Values estimated by a neural network for possibly hypothetical materials

AlGaP (Al content 31.25%)/GaP heterojunction, pseudomorphic on GaAs(001)
functional: ML-HSE06 with spin–orbit coupling
remark: this method failed a lab check
E_c(second layer) - E_c(first layer): 0.05 eV

GaAs0.375P0.5Sb0.125/In0.4375Al0.0625Ga0.5P heterojunction, pseudomorphic on GaAs(001)
functional: ML-HSE06 with spin–orbit coupling
remark: this method failed a lab check
E_c(second layer) - E_c(first layer): 0.00 eV

InP/InAlSb (In content 37.5%) heterojunction, pseudomorphic on In0.625Al0.375As(001)
functional: ML-HSE06 with spin–orbit coupling
remark: this method failed a lab check
E_c(second layer) - E_c(first layer): 0.65 eV

AlGaSb (Al content 75%)/InGaAs (In content 75%) heterojunction, pseudomorphic on InAs0.25P0.75(001)
functional: ML-HSE06 with spin–orbit coupling
remark: this method failed a lab check
E_c(second layer) - E_c(first layer): -1.09 eV

Zn0.8125Cd0.1875S0.625Te0.375/GaAs on GaAs(001)
functional: ML-HSE06 with spin–orbit coupling
remark: this method failed a lab check
E_c(second layer) - E_c(first layer): -0.10 eV

InAlAs (In content 12.5%)/Al0.9375Ga0.0625As0.25P0.75 heterojunction, pseudomorphic on Ge(110)
functional: ML-HSE06 with spin–orbit coupling
remark: this method failed a lab check
E_c(second layer) - E_c(first layer): -0.19 eV

In0.25Ga0.75As0.0625Sb0.9375/In0.5Al0.5As0.5625Sb0.4375 heterojunction, pseudomorphic on GaSb(001)
functional: ML-HSE06 with spin–orbit coupling
remark: this method failed a lab check
E_c(second layer) - E_c(first layer): 0.09 eV

Al0.8125Ga0.1875As0.5625P0.4375/GaAsP (P content 62.5%) heterojunction, pseudomorphic on GaAs(110)
functional: ML-HSE06 with spin–orbit coupling
remark: this method failed a lab check
E_c(second layer) - E_c(first layer): 0.11 eV

AlGaN (Al content 31.25%)/InAlN (In content 31.25%) heterojunction, pseudomorphic on In0.25Ga0.75N(0001)
functional: ML-HSE06 with spin–orbit coupling
remark: this method failed a lab check
E_c(second layer) - E_c(first layer): -0.35 eV

InAs/In0.8125Ga0.1875As0.8125Sb0.1875 on InP(110)
functional: ML-HSE06 with spin–orbit coupling
remark: this method failed a lab check
E_c(second layer) - E_c(first layer): 0.08 eV

InP/Hg0.25Cd0.75S0.4375Se0.5625 on InP(001)
functional: ML-HSE06 with spin–orbit coupling
remark: this method failed a lab check
E_c(second layer) - E_c(first layer): -0.55 eV

AlGaSb (Al content 50%)/InGaAs (In content 12.5%) heterojunction, pseudomorphic on InAs(001)
functional: ML-HSE06 with spin–orbit coupling
remark: this method failed a lab check
E_c(second layer) - E_c(first layer): -1.15 eV

InGaAs (In content 6.25%)/CdS heterojunction, pseudomorphic on GaAs(001)
functional: ML-HSE06 with spin–orbit coupling
remark: this method failed a lab check
E_c(second layer) - E_c(first layer): -0.50 eV

CdMgTe (Cd content 62.5%)/Hg0.1875Zn0.8125S0.0625Te0.9375 heterojunction, pseudomorphic on ZnTe(001)
functional: ML-HSE06 with spin–orbit coupling
remark: this method failed a lab check
E_c(second layer) - E_c(first layer): -0.18 eV

In0.75Al0.25P/In0.625Al0.3125Ga0.0625As on GaAs0.75Sb0.25(001)
functional: ML-HSE06 with spin–orbit coupling
remark: this method failed a lab check
E_c(second layer) - E_c(first layer): -0.38 eV

Zn0.875Mg0.125S/GaAs0.1875P0.8125 on AlAs0.5P0.5(110)
functional: ML-HSE06 with spin–orbit coupling
remark: this method failed a lab check
E_c(second layer) - E_c(first layer): 0.15 eV

InGaAs (In content 18.75%)/InGaP (In content 62.5%) heterojunction, pseudomorphic on GaAs(001)
functional: ML-HSE06 with spin–orbit coupling
remark: this method failed a lab check
E_c(second layer) - E_c(first layer): 0.23 eV

In0.5625Al0.4375As/In0.75Ga0.25As on InP(001)
functional: ML-HSE06 with spin–orbit coupling
remark: this method failed a lab check
E_c(second layer) - E_c(first layer): -0.56 eV

Al0.5625Ga0.4375As0.375Sb0.625/AlGaSb (Al content 43.75%) heterojunction, pseudomorphic on InAs(001)
functional: ML-HSE06 with spin–orbit coupling
remark: this method failed a lab check
E_c(second layer) - E_c(first layer): 0.18 eV

SiGe (Ge content 43.75%)/InAlP (In content 75%) heterojunction, pseudomorphic on GaAs(110)
functional: ML-HSE06 with spin–orbit coupling
remark: this method failed a lab check
E_c(second layer) - E_c(first layer): 0.33 eV

Al0.75Ga0.25As0.4375Sb0.5625/AlGaP (Al content 93.75%) heterojunction, pseudomorphic on GaAs(110)
functional: ML-HSE06 with spin–orbit coupling
remark: this method failed a lab check
E_c(second layer) - E_c(first layer): -0.03 eV

GaN/InN heterojunction, pseudomorphic on Al0.625Ga0.375N(10−10)
functional: ML-HSE06 with spin–orbit coupling
remark: this method failed a lab check
E_c(second layer) - E_c(first layer): -1.35 eV

GaSb/InAs0.5P0.5 on InP(001)
functional: ML-HSE06 with spin–orbit coupling
remark: this method failed a lab check
E_c(second layer) - E_c(first layer): -0.78 eV

InP/AlAsP (P content 43.75%) heterojunction, pseudomorphic on Si(001)
functional: ML-HSE06 with spin–orbit coupling
remark: this method failed a lab check
E_c(second layer) - E_c(first layer): 0.05 eV